Estimates for ideal, clean interfaces

Within ML-estimated r2SCAN+rVV10, monoclinic Co2Al9(001) with a tetragonal Mo3B2(100) overlayer is found to have a work of separation of 5.14 J/m².
Hf(0001) in contact with NiGe(210) was studied in ML-estimated r2SCAN+rVV10 (remark: this method has passed no lab check, and failed one on pairs that react), where its work of separation equals 3.41 J/m².
hcp Os(10-10) with a β-Mo2N(100) overlayer was studied in ML-estimated r2SCAN+rVV10, where its work of separation equals 4.77 J/m².
hexagonal Tc(0001) with a cubic Mo3Si(110) overlayer was studied in ML-estimated r2SCAN+rVV10, where its work of separation equals 5.08 J/m².
Within ML-estimated r2SCAN+rVV10, CdSb-type ZnAs(100) with a fcc Ni(110) overlayer (remark: this method failed a lab check: work of separation) is found to have a work of separation of 2.9 J/m².
tetragonal LaOF(001) with a cubic HfRu(100) overlayer was studied in ML-estimated r2SCAN+rVV10 (remark: this method failed a lab check: work of separation), where its work of separation equals 1.61 J/m².
Within ML-estimated r2SCAN+rVV10, CsCl-type ThTe(110) with an oP10-CrB4(001) overlayer is found to have a work of separation of 2.69 J/m².
Within ML-estimated r2SCAN+rVV10, hexagonal Zr(0001) with a hexagonal MoC(10-10) overlayer is found to have a work of separation of 5.68 J/m².
Within ML-estimated r2SCAN+rVV10, orthorhombic VB(010) with a cubic LaSe(100) overlayer is found to have a work of separation of 2.08 J/m².
Within ML-estimated r2SCAN+rVV10, tetragonal Sn(110) with a tetragonal CoSn2(100) overlayer is found to have a work of separation of 1.28 J/m².
Fm-3m NbN(100) on Fm-3m Rb2S(110) was studied in ML-estimated r2SCAN+rVV10 (remark: this method failed a lab check: work of separation), where its work of separation equals 0.66 J/m².
Within ML-estimated r2SCAN+rVV10, cubic CoSi2(110) with an oP10-CrB4(101) overlayer is found to have a work of separation of 3.37 J/m².